Y3Zn11Fe4Ni3Sn (Immm)
functional: ML-r²SCAN
absorption cross section per particle volume (C_abs/V) for a small sphere immersed in water, 400 to 700 nm: 17.2 μm²/μm³

F3Ge2In2 (C2/m)
functional: ML-r²SCAN
absorption cross section per particle volume (C_abs/V) for a small sphere immersed in water, 400 to 700 nm: 14.2 μm²/μm³

MgRu2Si (Fm-3m)
functional: ML-r²SCAN
absorption cross section per particle volume (C_abs/V) for a small sphere immersed in water, 400 to 700 nm: 21.4 μm²/μm³

Sc4ZnAgGa2 (R-3m)
functional: ML-r²SCAN
absorption cross section per particle volume (C_abs/V) for a small sphere immersed in water, 400 to 700 nm: 16.0 μm²/μm³

InPt2Cu (P4/mmm, No. 123)
functional: ML-r²SCAN
absorption cross section per particle volume (C_abs/V) for a small sphere immersed in water, 400 to 700 nm: 17.0 μm²/μm³

Be3La3Au4 (Amm2, No. 38)
functional: ML-r²SCAN
absorption cross section per particle volume (C_abs/V) for a small sphere immersed in water, 400 to 700 nm: 25.7 μm²/μm³

SrLaPt2Ge4 (Amm2, No. 38)
functional: ML-r²SCAN
absorption cross section per particle volume (C_abs/V) for a small sphere immersed in water, 400 to 700 nm: 18.6 μm²/μm³

Ba5AgIn4 (P4/mmm, No. 123)
functional: ML-r²SCAN
absorption cross section per particle volume (C_abs/V) for a small sphere immersed in water, 400 to 700 nm: 33.4 μm²/μm³

Ba3Mg5Al6Fe10 (Immm, No. 71)
functional: ML-r²SCAN
absorption cross section per particle volume (C_abs/V) for a small sphere immersed in water, 400 to 700 nm: 18.5 μm²/μm³

CaYPt2Ga2 (P-3m1)
functional: ML-r²SCAN
absorption cross section per particle volume (C_abs/V) for a small sphere immersed in water, 400 to 700 nm: 27.9 μm²/μm³

Y3ZnAl2 (P4/mmm, No. 123)
functional: ML-r²SCAN
absorption cross section per particle volume (C_abs/V) for a small sphere immersed in water, 400 to 700 nm: 12.7 μm²/μm³

BaMgAgZr2 (Imm2)
functional: ML-r²SCAN
absorption cross section per particle volume (C_abs/V) for a small sphere immersed in water, 400 to 700 nm: 19.2 μm²/μm³

Zr15Ge3Ru12Rh8 (P4/mmm, No. 123)
functional: ML-r²SCAN
absorption cross section per particle volume (C_abs/V) for a small sphere immersed in water, 400 to 700 nm: 9.4 μm²/μm³

Hf3CuAl3Si2 (P-62m, No. 189)
functional: ML-r²SCAN
absorption cross section per particle volume (C_abs/V) for a small sphere immersed in water, 400 to 700 nm: 11.2 μm²/μm³

Os3Ir (Pmmn, No. 59)
functional: ML-r²SCAN
absorption cross section per particle volume (C_abs/V) for a small sphere immersed in water, 400 to 700 nm: 6.73 μm²/μm³

TaPd4Rh4 (I4/mmm, No. 139)
functional: ML-r²SCAN
absorption cross section per particle volume (C_abs/V) for a small sphere immersed in water, 400 to 700 nm: 10.3 μm²/μm³

Zr2Zn2CuGe2Au (I4mm, No. 107)
functional: ML-r²SCAN
absorption cross section per particle volume (C_abs/V) for a small sphere immersed in water, 400 to 700 nm: 12.4 μm²/μm³

Y3Fe2SiB12Ir3 (C2, No. 5)
functional: ML-r²SCAN
absorption cross section per particle volume (C_abs/V) for a small sphere immersed in water, 400 to 700 nm: 11.9 μm²/μm³

Sr3La2 (P4/mbm, No. 127)
functional: ML-r²SCAN
absorption cross section per particle volume (C_abs/V) for a small sphere immersed in water, 400 to 700 nm: 39.6 μm²/μm³

Pt4Ag7 (Cm)
functional: ML-r²SCAN
absorption cross section per particle volume (C_abs/V) for a small sphere immersed in water, 400 to 700 nm: 20.2 μm²/μm³

Mg3Zn10In2As5Pt20 (I-4m2, No. 119)
functional: ML-r²SCAN
absorption cross section per particle volume (C_abs/V) for a small sphere immersed in water, 400 to 700 nm: 16.0 μm²/μm³

Ba2IrO4 (I4_1/acd, No. 142)
functional: ML-r²SCAN
absorption cross section per particle volume (C_abs/V) for a small sphere immersed in water, 400 to 700 nm: 7.54 μm²/μm³

Zr2AuGa3 (Pm-3m, No. 221)
functional: ML-r²SCAN
absorption cross section per particle volume (C_abs/V) for a small sphere immersed in water, 400 to 700 nm: 12.8 μm²/μm³

Y2Ir4AuSn3 (C2, No. 5)
functional: ML-r²SCAN
absorption cross section per particle volume (C_abs/V) for a small sphere immersed in water, 400 to 700 nm: 16.6 μm²/μm³